Approximate values from a learned model for possibly hypothetical materials:

tetragonal Rb₂ThBr₅Cl (I4mm, #107); ML-r²SCAN+rVV10; hole mass 1.67 m_e
rhombohedral strontium zinc oxide (SrZnO₂) (R3̄m, #166); ML-r2SCAN; hole mass 2.14 m_e
rhombohedral La₆Sm₂Zn₃Sn₃O₂₁ (R3̄, #148); ML-r2SCAN; hole mass 1.60 m_e
monoclinic Hf₆H₃₆C₂₃SO₉ (P2/m, #10); ML-r²SCAN+rVV10; hole mass 4.6 m_e